Estimates for ideal, clean interfaces

Formula	Functional	Remark	Ideal work of separation [J/m²]
In(110)/NiB(111) stack	ML-estimated r²SCAN+rVV10	-	1.56
NiSi3P4(100)/cubic C(110) stack	ML-estimated r²SCAN+rVV10	-	2.9
tetragonal YSi2(101)/Sm(0001) stack	ML-estimated r²SCAN+rVV10	-	2.48
Pd3S(111)/CaSe(100) stack	ML-estimated r²SCAN+rVV10	this method failed a lab check: work of separation	1.26
SiC(110) [F-43m]/Sr2NI(10-14) stack	ML-estimated r²SCAN+rVV10	-	1.57
Re(0001) coating on GaPO4(01−12)	ML-estimated r²SCAN+rVV10	this method failed a lab check: a work of adhesion's change between two substrates	1.54
Fm-3m ThSe(100) on Fm-3m NdSe(100)	ML-estimated r²SCAN+rVV10	-	1.47
RuAl(110) coating on LaInO3(010)	ML-estimated r²SCAN+rVV10	this method failed a lab check: a work of adhesion's change between two substrates	2.55
Au(001) coating on Y2Si2O7(111)	ML-estimated r²SCAN+rVV10	this method failed a lab check: a work of adhesion's change between two substrates	0.68
P63/mmc Lu(10-11) on Cmcm DyCl3(001)	ML-estimated r²SCAN+rVV10	this method failed a lab check: work of separation	1.8
BiI3(0001)/SrMg2Bi2(0001) stack	ML-estimated r²SCAN+rVV10	-	0.25
MoC(10-10)/Pt3Ge(101) stack	ML-estimated r²SCAN+rVV10	-	3.58
CaGeN2(001)/orthorhombic SrZrO3(010) stack	ML-estimated r²SCAN+rVV10	-	1.66
Ni3Si(100)/ScSe(100) stack	ML-estimated r²SCAN+rVV10	-	2.69
I4/mcm Hf2Si(101) on I4/mcm Fe2B(001)	ML-estimated r²SCAN+rVV10	-	4.03
Pm-3m TiRe(110) on R-3m KErTe2(10-14)	ML-estimated r²SCAN+rVV10	this method failed a lab check: work of separation	1.69
Ta2C(01-11)/Pt(100) stack	ML-estimated r²SCAN+rVV10	-	5.08
Fm-3m Pt(110) on P63mc PbI2(0001)	ML-estimated r²SCAN+rVV10	this method failed a lab check: work of separation	0.85
Zr5Si3(10-10)/ilmenite-type CaSnO3(10-14) stack	ML-estimated r²SCAN+rVV10	this method failed a lab check: work of separation	3.27
Pd(111)/Na(110) stack	ML-estimated r²SCAN+rVV10	-	1.97
Ti3AlC(100)/VB2(10-12) stack	ML-estimated r²SCAN+rVV10	-	4.81
ScTe(10-10)/CaAgAs(10-10) stack	ML-estimated r²SCAN+rVV10	this method failed a lab check: work of separation	1.24
WC(11-20)/RuAl(100) stack	ML-estimated r²SCAN+rVV10	-	5.39
Ti2C(100)/ZnGa2O4(100) stack	ML-estimated r²SCAN+rVV10	this method failed a lab check: work of separation	3.53
I4/mmm WSi2(001) on Im-3m Na(111)	ML-estimated r²SCAN+rVV10	-	1.6
AuZn(110)/Hf2Si(001) stack	ML-estimated r²SCAN+rVV10	-	3.82
Fm-3m ThN(100) on Fd-3m Bi2Ir2O7(100)	ML-estimated r²SCAN+rVV10	-	4.29
ZrN(100)/MgPSe3(0001) stack	ML-estimated r²SCAN+rVV10	this method failed a lab check: work of separation	1.14
TiRe(111)/TiH2(112) stack	ML-estimated r²SCAN+rVV10	-	4.09
MoGe2(001)/Mo2C(101) stack	ML-estimated r²SCAN+rVV10	-	4.28
P63/mmc TaS2(0001) on Fm-3m NaCl(100)	ML-estimated r²SCAN+rVV10	this method failed a lab check: work of separation	0.27
NiSi2(111)/YMg(110) stack	ML-estimated r²SCAN+rVV10	-	2.71